Machine-learning estimates, not calculations

α-quartz SiO2, defect pair of C substituting for Si and P substituting for O
functional: ML-estimated DFT-HSE06
association energy ((C(Si)-P(O))^{•••} from C(Si)^{•} + P(O)^{••}, positive if bound): 3.72 eV

4H-SiC, diffusion of the W(C)-V(C) complex, charge state -2
functional: ML-estimated DFT-r2SCAN
migration barrier: 4.04 eV

GaN, defect pair of Al substituting for Ga and Hf substituting for Ga
functional: estimated DFT-HSE06
association energy (E_F at midgap, positive if bound): 0.02 eV

β-Ga2O3, diffusion of the Mn(Ga)-V(Ga) complex, charge state +1
functional: ML-estimated DFT-r2SCAN
migration barrier: 2.72 eV

tetragonal SnO, defect pair of F substituting for O and Zn substituting for Sn
functional: ML-estimated DFT-HSE06
remark: shallow levels aren't counted
(1+/0) thermodynamic transition level above the valence band edge: 0.12 eV

monoclinic ZrO2 (P21/c, #14), defect pair of In substituting for Zr and La substituting for Zr
functional: surrogate DFT-HSE06
association energy ((In(Zr)-La(Zr))^{×} from In(Zr)^{×} + La(Zr)^{×}, positive if bound): 1.27 eV

GeO2 (P42/mnm), Sb migration by the interstitial mechanism, rutile, charge +5
functional: ML-DFT-r2SCAN
migration barrier: 2.08 eV

wurtzite AlN (P63mc), Hf on Al's site next to Mn on Al's site
functional: ML-DFT-HSE06
remark: shallow levels aren't counted
(2+/1+) thermodynamic transition level above the valence band edge: 0.76 eV

C (Fd-3m), interstitial H next to interstitial vanadium (V, which isn't a vacancy)
functional: ML-predicted DFT-HSE06
association energy (E_F at the CBM, positive if bound): 1.6 eV

diamond cubic Si (Fd-3m), interstitial N next to interstitial Si
functional: ML-DFT-HSE06
association energy (E_F at midgap, positive if bound): 3.37 eV

zircon-type HfSiO4, defect pair of Cd substituting for Si and a Na interstitial defect
functional: surrogate DFT-HSE06
association energy ((Cd(Si)-Na(i))^{•} from Cd(Si)^{×} + Na(i)^{•}, positive if bound): 0.58 eV

beta-Si3N4 (P63/m), C on Si's site next to Sn on Si's site
functional: estimated DFT-HSE06
remark: shallow levels aren't counted
(2−/4−) thermodynamic transition level above the valence band edge: 4.82 eV